# Predictions of a model fitted to DFT for possibly hypothetical materials

Task: estimate the ML-r²SCAN result for non-crystalline Ta2O5–SiO2 (36.1 mol% Ta2O5, 63.9 mol% SiO2) (remark: a learned potential made the glass).
Answer: per-atom formation energy -2.93 eV per atom

Q: What does ML-r2SCAN+rVV10 with HSE06 band edges give for ML WSe2 on a ZrC(100) electrode (remark: this method failed a lab check)?
A: The Schottky barrier Φ_n is 0.49 eV.

Task: estimate the ML-r²SCAN result for a dilute S solute in Cu in Fm-3m.
Answer: impurity solution energy relative to its pure element 0.70 eV

Task: estimate the ML-r2SCAN+D3 result for non-crystalline Si11Sb28Te61 (at.%) (remark: a learned potential made the glass).
Answer: per-atom formation energy 0.01 eV per atom

Q: What does ML-r²SCAN give for Be2MnTiTh2CaN7(001) surface in No. 2?
A: The E_surf is 1.34 J m⁻².

Q: What does ML-r²SCAN give for Sn3AuAs2 in No. 71?
A: The predicted bandgap energy is 0.00 eV.

Q: What does ML-r²SCAN give for aluminium thiophosphate(10-12) surface in No. 181?
A: The ionization energy is 6.13 eV.

Task: estimate the ML-r²SCAN result for the (103) surface of MgCoGa2 in P4/mmm.
Answer: E_surf 0.92 J m⁻²

Task: estimate the ML-r²SCAN result for Ti6C5(111) surface in No. 12.
Answer: E_surf 2.26 J m⁻²

Q: What does ML-HSE06 give for an O dopant on a N site in α-lithium nitridovanadate (remark: further charges may be stable)?
A: The (0/+) level relative to the valence band maximum is 2.52 eV.

Task: estimate the ML-r²SCAN result for KEu2Pd4O10F in P21/c.
Answer: E_form -1.53 eV per atom

Task: estimate the ML-r2SCAN+rVV10 result for RbTiSe2 in R-3m.
Answer: plasma frequency 1.24 eV